1. Fr$_{3}$K$_{2}$InCl$_{6}$ [C2/m]: ML-r²SCAN+rVV10 hole mass (along c) 5 m_e
2. Rb3K2AlBr6 [C2/m]: ML-r²SCAN+rVV10 hole mass (along c) 7 m_e
3. K$_{4}$SrSb$_{2}$ [R-3m]: ML-r2SCAN hole mass (along c) 2.7 m_e
4. SrCuScTe$_{2}$S [Cmcm]: ML-r2SCAN hole mass (along c) 1.0 m_e
5. C$_{14}$H$_{10}$N$_{4}$O$_{6}$ [P2$_{1}$/c]: ML-r²SCAN+rVV10 hole mass (along c) 5 m_e
6. BaFeO2Br [Cmcm]: ML-r2SCAN hole mass (along c) 5 m_e
7. La$_{4}$Zn$_{3}$CuO$_{10}$ [R3]: ML-r²SCAN+U hole mass (along c) 2.6 m_e
8. Rb$_{2}$CoCrSe$_{4}$ [Fddd]: ML-r²SCAN+rVV10 hole mass (along c) 9 m_e
9. PdPtSbO$_{6}$ [C2/c]: ML-r2SCAN hole mass (along c) 2.0 m_e
10. Cd$_{10}$In$_{15}$Cu$_{3}$Se$_{20}$S$_{14}$ [P-1]: ML-r2SCAN hole mass (along c) 4 m_e
11. Fr$_{3}$TeF$_{7}$ [Cmc2$_{1}$]: ML-r2SCAN hole mass (along c) 10 m_e
12. Sc$_{6}$Co$_{6}$Ni$_{2}$Te$_{2}$O$_{23}$ [P-3m1]: ML-r²SCAN+U hole mass (along c) 11 m_e
13. Cs2AuCl7 [R32]: ML-r²SCAN+rVV10 hole mass (along c) 4 m_e
14. ZrSn$_{2}$O$_{4}$ [P2$_{1}$/c]: ML-r²SCAN+rVV10 hole mass (along c) 0.9 m_e
15. ScMg$_{2}$O$_{2}$(PO$_{4}$) [Cmcm]: ML-r2SCAN hole mass (along c) 2.5 m_e
16. LaCuO$_{2}$ [P3m1]: ML-r2SCAN hole mass (along c) 6 m_e
17. RbNa$_{2}$AgBr$_{4}$ [Cmcm]: ML-r²SCAN+rVV10 hole mass (along c) 2.7 m_e
18. ScNb$_{3}$Se$_{6}$ [P6$_{3}$/mcm]: ML-r2SCAN hole mass (along c) 0.5 m_e
19. Zn$_{4}$Te$_{3}$Se [R3m]: ML-r²SCAN+rVV10 hole mass (along c) 1.8 m_e
20. NaAlS$_{3}$O$_{6}$Cl$_{4}$ [Pnma]: ML-r²SCAN+rVV10 hole mass (along c) 12 m_e
21. Sr(HF$_{2}$)F [Cmce]: ML-r2SCAN hole mass (along c) 6 m_e
22. K3Y2(BO3)3 [Pna21]: ML-r2SCAN hole mass (along c) 11 m_e
23. Ag2Ti2Ge2Se11 [Pnma]: ML-r²SCAN+rVV10 hole mass (along c) 3 m_e
24. BaCa2Zn6As6 [P-1]: ML-r2SCAN hole mass (along c) 0.6 m_e